the Ti-Au-Pd compound TiAu₄Pd₄ (I4/mmm) was studied in ML-r²SCAN, where its plasmonic quality −ε1/ε2 at 633 nm equals 0.2. Within ML-r²SCAN, the Sc-Mn-Sn compound Sc₅MnSn₂ (I4/mcm) is found to have a rms Fermi velocity of 2.2 ×10⁵ m/s. Tl₂SiF₆ (P6₃mc) was studied in ML-r²SCAN, where its predicted least direct gap equals 5.6 eV. PuSe₂ (plutonium selenide) (I4/mcm) was studied in ML-GGA-PBEsol, where its states at Fermi level equals 1.1 per eV per atom. the W₂C(010)/Cu₃Al(001) interface, fit 4 was studied in ML-r2SCAN+rVV10, where its contact potential equals -0.1 eV. Within ML-r2SCAN+rVV10, a-Se₀.₃₇Te₀.₂₇Si₀.₂₄Sr₀.₁₂ (remark: a learned potential made the glass) is found to have a mean bond length of 2.55 Å. Sr₃BN₃ (P4/mmm) was studied in ML-r²SCAN, where its electron Frohlich coupling equals 1.5. Within ML-r²SCAN, sodalite-type Mg₄P₆N₁₂S is found to have a size of hydrostatic d of 0.0 pC/N. PtLi₂P₂O₇ (C2/c) was studied in ML-r2SCAN shifted to the HSE06 gap, where its birefringence at 589 nm equals 0.07. Ti5Ga2P2 (Cmce) was studied in ML-r²SCAN, where its interband ε2 (0.5 eV) equals 61. Within ML-r2SCAN+U, Cs₂V₅O₁₃ (cesium vanadium oxide) (I4mm) is found to have a Curie Weiss temperature of -10 K. Cu₂Tl₂P₂Se₆ (C2/m) was studied in ML-r2SCAN+rVV10, where its vibrational free energy (600 K) equals -212 meV/atom. Within ML-r²SCAN, the Sc-Ir-Rh compound Sc₂IrRh₃ (Cmmm) is found to have an elastic constant (C33) of 281 GPa. Sm₃VO₆ (samarium vanadium oxide) (Ia-3) was studied in ML-r2SCAN+U+rVV10 (remark: 4f moments left out), where its largest atomic moment equals 1.6 μB. Within ML-r²SCAN, MgAlF₅ (magnesium aluminum fluoride) (P2₁/c) is found to have a highest longitudinal phonon frequency at gamma of 803 cm-1. In₄Ge₃S₁₂ (P1) was studied in ML-HSE, where its electronic polarisability equals 64 Å³ per formula unit. Ti₁₀Ga₃Sb₃ (titanium gallium antimonide) (P-62m) was studied in ML-r²SCAN, where its interband ε2 (5 eV) equals 11. Y₆As₃P₂Te (C2/m) was studied in ML-r²SCAN, where its interband ε2 (1.25 eV) equals 0.8. CuFe₂Zr₃V₆O₂₄ (P1) was studied in ML-r2SCAN+U, where its distance to the next conduction band of its spin equals 0.7 eV. Within ML-r2SCAN+rVV10, Na2SrP2O7 (C2/c) is found to have a volume of 13 Å³ per atom. an Al₃Sc(111) coating on Na₂O(110) was studied in ML-r2SCAN+rVV10 (remark: this method failed a lab check), where its contact angle equals 94 degrees. Within ML-r²SCAN, the Zr-Rh-Al compound Zr₆RhAl₂ (P-62m) is found to have a least unscreened plasma energy over polarisations of 2.5 eV. Within ML-r²SCAN, the La-Ti-Cu compound La₃Ti₄Cu₂ (C2/m) is found to have an elastic constant (C44) of 25 GPa. LiH₃IrRuO₆ (Pmmm) (at T = 300 K) was studied in ML-r²SCAN, where its lattice thermal diffusivity equals 3.8 mm²/s. Within ML-r²SCAN, ScNb₂GaO₈ (scandium niobium gallium oxide) (C2/c) (at T = 300 K) is found to have a lattice thermal diffusivity of 1.9 mm²/s. K2LiHoBr6 (C2) was studied in ML-r2SCAN with spin–orbit coupling, where its conduction spin splitting coefficient α equals 0.075 eV Å. Mg2B24C (P-4n2) was studied in ML-r2SCAN with spin–orbit coupling, where its conduction spin splitting coefficient α equals 0.010 eV Å. GeV2Ru (Immm) was studied in ML-r²SCAN, where its interband ε2 (2 eV) equals 32. C₄H₁₂NiN (Pmmn) was studied in ML-r²SCAN, where its r2SCAN gap without the coupling equals 1.7 eV. CoZnGeTeO₇ (P-6c2) was studied in ML-r2SCAN+U, where its hole mass (in the ab plane) equals 8 m_e. Within ML-r²SCAN, the Ba-Zn-Al compound Ba₂Zn₃Al (P6₃/mmc) is found to have a density of 5.3 g/cm³. Within ML-r²SCAN, HfNbV2O8 (Cmmm) is found to have a magnon bandwidth of 212 meV.